Neural-network predictions (not first-principles results)

Q: What does ML-r²SCAN give for Yb4Pt3 (space group I-43m, cubic)?
A: The shear modulus μ is 30.1 GPa.

Task: estimate the ML-r²SCAN result for Y2Te3 (space group P-4m2, tetragonal).
Answer: shear modulus μ 24.9 GPa

Task: estimate the ML-r²SCAN result for Pb in Pt at 400 K.
Answer: intergranular segregation free energy -0.62 eV

Q: What does ML-HSE give for the neutral point defect Vac_O in SrVHTeO6 (space group P2_1/c, monoclinic) (O-rich regime)?
A: The defect formation energy is 2.91 eV.

Q: What does an ML model of a calculation of effective masses (r2SCAN on HSE06's structure, without spin-orbit coupling) give for AgBe2InO4 (space group R-3m, rhombohedral)?
A: The average effective mass of holes is 1.54 m_e.

Q: What does ML-HSE give for Sc4Ni7O16 (space group P-1, triclinic)?
A: The estimated bandgap is 1.88 eV.

Q: What does ML-r²SCAN give for Cu2GeS3 (space group P-3, trigonal) (temperature: 300)?
A: The directionally averaged lattice thermal conductivity κl at 300 K for a monoisotopic composition (Peierls–Boltzmann equation, r2SCAN) is 3.8 W m-1 K-1.

Task: estimate the ML-r²SCAN result for K2NiF6 (space group P-3m1).
Answer: shear modulus μ 17.8 GPa

Q: What does ML-r2SCAN+rVV10 with HSE06 band edges give for trigonal BaMg2Bi2(0001) on top of cubic MgO(100)?
A: The valence band offset of BaMg2Bi2 with respect to MgO is 3.93 eV.

Task: estimate the ML-r2SCAN, from the Fermi surface result for Mn5P (space group Cmmm).
Answer: average plasma frequency 3.30 eV

Task: estimate the ML-r2SCAN with HSE06's shift result for a-Hf32Se68 (remark: a learned potential made the glass; this method failed a lab check).
Answer: estimated E_Tauc 2.25 eV

Q: What does an ML model of a learned potential give for amorphous As41Ge47Te12?
A: The density is 5.00 g/cm3.

Q: What does ML-r2SCAN+rVV10 give for amorphous 54.1HfO2·37.8TiO2·8.1Ta2O5 (remark: a learned potential made the glass)?
A: The ΔE_form is -3.47 eV per atom.

Task: estimate the ML-r2SCAN+rVV10 result for RbK2GaAs2 (space group Ibam).
Answer: B0 21.8 GPa

Task: estimate the ML-r²SCAN result for Zn2TeO5 (space group Cmcm, orthorhombic).
Answer: estimated bandgap 1.79 eV

Q: What does ML-r²SCAN give for a-Ge39As14Se47 (remark: a learned potential made the glass)?
A: The low-frequency dielectric constant is 15.4.